Machine-learning estimates, not calculations

Pn-3m Ag2O(110) on Pmn21 AgCd2GaS4(100)
functional: ML-r²SCAN+rVV10
work of separation per unit area: 1.08 J/m2

Pm-3m CoGa(110) on R-3m GaGeTe(0001)
functional: ML-r²SCAN+rVV10
remark: this method failed a lab check: work of separation
work of separation per unit area: 0.47 J/m2

Pm-3m TiIr3(100) on P63/mmc Mg(0001)
functional: ML-r²SCAN+rVV10
work of separation per unit area: 3.76 J/m2

Ag(001)/sinoite-type Si2N2O(110) stack
functional: ML-r²SCAN+rVV10
remark: this method failed its lab check
interface separation energy: 1.18 J/m2

I-4 Ti3Ge(110) on P63/mmc Os(10-10)
functional: ML-r²SCAN+rVV10
work of separation per unit area: 4.93 J/m2

P63/mmc Cr2AlC(0001) on P63/mcm Ti5Si3(10-10)
functional: ML-r²SCAN+rVV10
work of separation per unit area: 5.25 J/m2

Pnna GeAsSe(001) on P63/mmc BaAgSb(10-10)
functional: ML-r²SCAN+rVV10
work of separation per unit area: 0.57 J/m2

P42/mnm TiO2(100) on Pna21 BeSiN2(010)
functional: ML-r²SCAN+rVV10
work of separation per unit area: 1.34 J/m2

Pnma BaCu2Se2(101) on R-3m Sb2Te2Se(0001)
functional: ML-r²SCAN+rVV10
work of separation per unit area: 0.35 J/m2

R-3m PdCoO2(01-12) on Pm-3m HfRu(100)
functional: ML-r²SCAN+rVV10
work of separation per unit area: 4.52 J/m2

P63/mmc Ti(0001) on Pm-3m YB6(110)
functional: ML-r²SCAN+rVV10
work of separation per unit area: 4.6 J/m2

I-42m Cu2CdGeTe4(001) on Pna21 ZnCl2(010)
functional: ML-r²SCAN+rVV10
work of separation per unit area: 0.53 J/m2

Fm-3m Co2FeSi(110) on Pnma Sb2S3(101)
functional: ML-r²SCAN+rVV10
remark: this method failed a lab check: work of separation
work of separation per unit area: 1.72 J/m2

P21/c SrBiO3(011) on Pnnm FeAs2(001)
functional: ML-r²SCAN+rVV10
work of separation per unit area: 1.59 J/m2

R-3m Ti8C5(01-12) on Fm-3m SnF3(100)
functional: ML-r²SCAN+rVV10
remark: this method failed a lab check: work of separation
work of separation per unit area: 3.12 J/m2

P63/mmc Os(10-10) on P6/mmm FeSn(0001)
functional: ML-r²SCAN+rVV10
work of separation per unit area: 5.06 J/m2

P63/mmc Pt2Si3(10-10) on Pm-3m RuAl(100)
functional: ML-r²SCAN+rVV10
work of separation per unit area: 4.85 J/m2

Im-3m V(110) on P-6m2 ZrTe(11-20)
functional: ML-r²SCAN+rVV10
work of separation per unit area: 2.79 J/m2

I4/m Ba2CaWO6(110) on I-4 ZnIn2Te4(001)
functional: ML-r²SCAN+rVV10
work of separation per unit area: 0.85 J/m2

P-43m Cu3TaTe4(100) on Fm-3m NaBr(100)
functional: ML-r²SCAN+rVV10
work of separation per unit area: 0.45 J/m2

P-6m2 LiPd(0001) on Fm-3m LaSe(100)
functional: ML-r²SCAN+rVV10
work of separation per unit area: 2.32 J/m2

P63/mmc Li3P(10-10) on Fm-3m Li2Se(111)
functional: ML-r²SCAN+rVV10
work of separation per unit area: 0.74 J/m2

Pd(001)/ζ-Fe2N-type W2C(101) stack
functional: ML-r²SCAN+rVV10
remark: this method has passed no lab check, and failed one on pairs that react
interface separation energy: 4.35 J/m2

Cmc21 Ca3Ti2O7(100) on Pm-3m ScF3(110)
functional: ML-r²SCAN+rVV10
work of separation per unit area: 0.89 J/m2